Surrogate-model predictions

{"formula": "o-HfO2", "sg": "Pca21", "case": "complex of substitutional Mo on the Hf site and the Ta-on-Hf substitution at nearest-neighbour separation", "xc": "ML-HSE06", "binding energy (attraction positive) for Mo_Hf(-3) + Ta_Hf(-2) → Mo_Hf–Ta_Hf(-5) [eV]": 0}
{"formula": "C", "sg": "Fd-3m", "case": "complex of a tin atom occupying a carbon site and a Mn_i interstitial", "xc": "surrogate HSE06", "complex binding energy for total charge +1 [eV]": 0.72}
{"formula": "sinoite (Si2N2O)", "case": "complex of W substituting for Si and a V_N vacancy", "xc": "surrogate HSE06", "complex binding energy, W_Si(+1) + v_N(+1) → W_Si–v_N(+2) [eV]": 0.88}
{"formula": "wurtzite AlN", "sg": "P63mc", "case": "substitutional In on the Al sublattice next to a Ni_i interstitial", "xc": "estimated HSE06", "association energy for In_Al(0) + Ni_i(-1) → In_Al–Ni_i(-1) [eV]": 0.35}
{"formula": "zinc-blende AlAs", "case": "nearest-neighbor pair of interstitial H and Ti in place of one Al atom", "xc": "estimated HSE06", "binding energy (positive if they attract) (Ti_Al(0) + H_i(-1) → Ti_Al–H_i(-1)) [eV]": 0.34}
{"formula": "HfZrO4", "sg": "Pc", "case": "Ta_Zr-K_i pair, an ordered alloy", "xc": "surrogate HSE06", "binding energy, neutral complex from neutral partners [eV]": 0.75}
{"formula": "4H-SiC", "case": "Pt on C's site next to interstitial Li", "xc": "ML-HSE06", "binding energy (positive if they attract) (Pt_C(+1) + Li_i(+1) → Pt_C–Li_i(+2)) [eV]": 0.29}
{"formula": "zincite (ZnO)", "case": "C_O substitutional defect with Ag at a site normally held by Zn as its nearest neighbour", "xc": "estimated HSE06", "neutral-state association energy [eV]": 1.11}
{"formula": "rock-salt MgO", "case": "nearest-neighbour pair of N at a site normally held by O and substitutional Cd on the Mg site", "xc": "ML-estimated HSE06", "binding energy (positive if they attract) (between neutral defects) [eV]": 0.32}
{"formula": "alpha-SnO", "case": "nearest-neighbor pair of Li in place of one Sn atom and Al replacing a Sn atom", "xc": "ML-predicted HSE06", "binding energy, neutral complex from neutral partners [eV]": 0.6}
{"formula": "monoclinic zirconia", "case": "complex formed by vanadium in an interstitial position and a Cl substitutional on O", "xc": "surrogate HSE06", "complex binding energy (positive means attraction) for Cl_O⁺ + vanadiumᵢ⁺ -> (Cl_O-vanadiumᵢ)²⁺ [eV]": 0.01}
{"formula": "CaF2", "sg": "Fm-3m", "case": "complex of C replacing a F atom and a Cr atom at an interstitial site", "xc": "ML-estimated HSE06", "binding energy (positive if they attract) (C_F(+2) + Cr_i(+1) → C_F–Cr_i(+3)) [eV]": 1.02}